Machine-learning estimates for possibly hypothetical materials (not simulated directly).

ML-r2SCAN with HSE06 band edges predicts that interstitial gallium in yttrium gallium oxide Y3GaO6 (space group R-3, no. 148) (in the growth that favours it most) (remark: further charges may be stable) has a formation energy with Fermi level in mid gap of 2.7 eV.
an ML model of the study of a defect (r2SCAN, against HSE06's band edges) gives scandium incorporated on the zirconium sublattice in zirconium dioxide (space group Pca21, no. 29) (remark: further charges may be stable) a defect's formation energy in mid-gap, under the growth that favours it of -0.2 eV.
ML-r2SCAN+rVV10 with HSE06 band edges predicts that nickel incorporated on the indium sublattice in barium bismuth indium sulfide Ba2BiInS5 (space group Cmc21, no. 36) (in the growth that favours it most) (remark: further charges may be stable) has a formation energy with Fermi level in mid gap of 0.3 eV.
ML-r2SCAN with HSE06 band edges predicts that fluorine incorporated on the tin sublattice in thallium tin oxide Tl2SnO5 (space group Cmcm, no. 63) (in the growth that favours it most) (remark: further charges may be stable) has a formation energy with Fermi level in mid gap of 3.3 eV.
an ML model of the study of a defect (r2SCAN, against HSE06's band edges) predicts that arsenic incorporated on the oxygen sublattice in barium metaniobate (space group C2/c, no. 15) (remark: further charges may be stable) has a defect's formation energy in mid-gap, under the growth that favours it of 1.5 eV.
ML-r2SCAN with HSE06 band edges predicts that Pd on P's site in CdP2 (space group I4122) (in the growth that favours it most) (remark: further charges may be stable) has a formation energy with Fermi level in mid gap of 1.9 eV.
ML-r2SCAN with HSE06 band edges gives a hydrogen interstitial in lutetium bismuth oxide LuBiO3 (space group Pnma, no. 62) (in the growth that favours it most) (remark: further charges may be stable) a formation energy with Fermi level in mid gap of 1.1 eV.
ML-r2SCAN+rVV10 with HSE06 band edges predicts that tin incorporated on the aluminum sublattice in aluminum gallium sulfide AlGaS3 (space group Cmc21, no. 36) (in the growth that favours it most) (remark: further charges may be stable) has a formation energy with Fermi level in mid gap of 0.5 eV.
ML-r2SCAN with HSE06 band edges gives interstitial fluorine in lanthanum trifluoride (space group P63/m, no. 176) (in the growth that favours it most) (remark: further charges may be stable) a formation energy with Fermi level in mid gap of -0.1 eV.
ML-r2SCAN with HSE06 band edges predicts that an oxygen-site vacancy in silver nickel cobalt oxide AgNiCoO4 (space group Pnna, no. 52) (in the growth that favours it most) (remark: further charges may be stable) has a formation energy with Fermi level in mid gap of 1.8 eV.
ML-r2SCAN+rVV10 with HSE06 band edges predicts that antisite phosphorus on the calcium sublattice in calcium aluminum phosphide Ca5Al2P6 (space group Pbam, no. 55) (in the growth that favours it most) (remark: further charges may be stable) has a formation energy with Fermi level in mid gap of 2.1 eV.
an ML model of the study of a defect (r2SCAN, against HSE06's band edges, with one trapped carrier's self-interaction removed) gives an oxygen interstitial in silver thallium telluride AgTlTe2 (space group Pna21, no. 33) (remark: further charges may be stable) a defect's formation energy in mid-gap, under the growth that favours it of 1.3 eV.
ML-r2SCAN+rVV10 with HSE06 band edges predicts that N on S's site in MgInAlS4 (space group I-4) (in the growth that favours it most) (remark: further charges may be stable) has a formation energy with Fermi level in mid gap of 2.8 eV.
ML-r2SCAN with HSE06 band edges gives sulfur incorporated on the chlorine sublattice in Hg2P3Cl (space group C2/c, no. 15) (in the growth that favours it most) (remark: further charges may be stable) a formation energy with Fermi level in mid gap of 0.7 eV.
ML-r2SCAN with HSE06 band edges gives Sb on O's site in Ag2SO3 (space group P21/c) (in the growth that favours it most) (remark: further charges may be stable) a formation energy with Fermi level in mid gap of 3.8 eV.